Approximate values: calculated results with some random noise added.

The entry for the Cu host with Ag solute at T = 450 K records the approximate r²SCAN grain-boundary segregation free energy ΔG_seg as -0.6 eV.
Turning to aluminum interstitial migration in hexagonal La2O3 (No. 164, +3 charge state) (remark: The lowest form distorts the whole of the smaller supercell, so paths through it had only the larger one's lighter search; The lowest form's or the saddle's largest moves, in the smaller cell and then in HSE06, add up to over 0.8 Å, so HSE06's value is less sure), the approximate HSE barrier to migration along the (0 0 1) plane amounts to 1.87 eV.
The approximate r2SCAN+rVV10 with HSE06 band edges number for the CBM of WS2 relative to GaSe of WS2 on GaSe is about -0.36 eV.
Approximate r2SCAN+rVV10 with HSE06 band edges VBM of Ga2O3 relative to La2SiO5 for R-3c Ga2O3(01-12) on P21/c La2SiO5(100): about -0.02 eV.
The E_seg (relative to bulk Al0.25Ga0.75As) obtained with approximate HSE for H as an interstitial at the interface of Al0.25Ga0.75As on GaAs(001) (1.56×10¹⁴ per cm²) is about 0.0 eV.
